Formula	Symmetry	System	Theory	Migration energy [eV]
BaCoO2	P3121	vacancy-mediated O self-diffusion, ion charge: 1, path: the easiest	ML-HSE06 on a learned potential's paths	0.75
V2HfAs	P21/m	vacancy-mediated vanadium self-diffusion, path: the easiest	ML-r²SCAN on a learned potential's paths	1.31
CaGeO3	P42/mnm	O migration by the vacancy mechanism, charge: -2, path: the easiest	ML-r²SCAN on a learned potential's paths	0.73
NaBaScWO6	F-43m	vacancy-mediated Sc self-diffusion, ion charge: 3, path: the easiest	ML-r²SCAN on a learned potential's paths	3.19